Surrogate-model predictions for materials that may not exist (not calculations)

ML-DFT (r2SCAN) run on Cu2CdRuO4 in I-42m finished: max. phononic bandgap width = 116 cm^-1
ML-r2SCAN+rVV10 with HSE06 band edges run on Fm-3m lithium fluoride (100) on a Fddd scandium(III) sulfide (001) substrate, coincidence cell 2 finished: conduction band lineup (film measured from the substrate) = 5.07 eV
ML-DFT (r2SCAN) run on half-Heusler LiBeN finished: net magnetic moment μ = 0.000 μB per atom
ML-r2SCANh run on B2HfO5 in Cmc21 finished: bandgap calculated with spin–orbit coupling (SOC) = 6.67 eV
ML-DFT (r2SCAN) run on ordered CrSb0.5As0.5 in P63/mmc finished: spectral width of the hyperbolic regime = 0.000 eV
ML-r2SCAN with spin–orbit coupling run on Ba4Bi4B2O13 in I4/mmm finished: r2SCAN gap with SOC = 0.92 eV
ML-DFT (r2SCAN) run on CaTiInGaO6 in Cmm2 finished: longitudinal g_max = 30 mV m/N
ML-DFT (r2SCAN) run on Sr2MgSi2S7 in C2/m finished: electron effective mass including polaronic renormalisation = 1.70 mₑ
ML-DFT (r2SCAN) run on TiGeRuO6 in R3m finished: rate of change of the band gap with pressure = -5 meV/GPa
ML-DFT (r2SCAN) run on RuS3 in Pnma finished: phonon contribution to the Helmholtz free energy (T = 1000 K) = -249 meV atom⁻¹
ML-DFT (r2SCAN) run on Sr3Al3Ir2SbO14 in P321 finished: longitudinal g_max = 37 mV m/N
ML-DFT (r2SCAN) run on Be6NbAl3Si4 in P-3m1 finished: optical reflectivity R at 633 nm = 55.4 %